Machine-learning estimates, not calculations

| formula | space group | system | functional | result |
|---|---|---|---|---|
| α-Al2O3 | - | nearest-neighbour configuration of the Hf_Al substitutional defect and substitutional Y on the Al site | surrogate HSE06 | binding energy (positive if they attract) (Hf_Al(+1) + Y_Al(+1) → Hf_Al–Y_Al(+2)) -0.1 eV |
| HfO2 | Pca21 | V_O defect with Lu on the Hf sublattice as its nearest neighbour | ML-estimated HSE06 | defect-pair binding energy for Lu_Hf(0) + v_O(+2) → Lu_Hf–v_O(+2) 0.5 eV |
| HfZrO4 | Pc | single La atom replacing Hf adjacent to the Te_O substitutional defect, an ordered alloy | ML-predicted HSE06 | binding energy of the +3 complex 1.23 eV |